Crystal, Symmetry, Functional, Result
gadolinium sesquisulfide (Gd2S3), P-3m1, ML-r2SCAN, band gap pressure coefficient -36 meV/GPa
Ni1 Pt2, I4_1/amd, ML-r2SCAN, E 231 GPa